| formula | functional | remark | static dielectric constant |
|---|---|---|---|
| hafnium titanium aluminum scandium oxide glass (Hf0.58Ti0.3Al0.07Sc0.05O1.94) | ML-DFT-r2SCAN | a learned potential made the glass | 20.9 |
| Si23.3La12.8Y2.7O44.1N17.1 glass | ML-DFT-r2SCAN | a learned potential made the glass | 13.8 |
| amorphous As32Sn17Te51 | ML-DFT-r2SCAN | a learned potential made the glass | 33.4 |
| amorphous As69Ta31 oxide | ML-DFT-r2SCAN | a learned potential made the glass | 12.7 |
| amorphous Ta36Sn34Ga17In13 oxide | ML-DFT-r2SCAN | a learned potential made the glass | 15.4 |
| aluminum strontium phosphorus zirconium oxide glass (Al0.34Sr0.25P0.21Zr0.2O1.685) | ML-DFT-r2SCAN | a learned potential made the glass | 10.3 |
| lanthanum titanium aluminum oxide glass (La0.47Ti0.3Al0.23O1.65) | ML-DFT-r2SCAN | a learned potential made the glass | 20.6 |
| Sc43.8Ca3.8O18.3N34.1 glass | ML-DFT-r2SCAN | a learned potential made the glass | 23.0 |
| Bi-Sn-O glass (cation ratio Bi:Sn = 84:16) | ML-DFT-r2SCAN | a learned potential made the glass | 24.2 |
| Fe-Te-Sb-Sn glass (33 at.% Te, 13 at.% Sb and 11 at.% Sn, balance Fe) | ML-DFT-r2SCAN | a learned potential made the glass | 25.9 |
| lanthanum zirconium oxide glass (La0.53Zr0.47O1.735) | ML-DFT-r2SCAN | a learned potential made the glass | 24.9 |
| silicon aluminum boron oxide glass (Si0.42Al0.41B0.17O1.71) | ML-DFT-r2SCAN | a learned potential made the glass | 5.09 |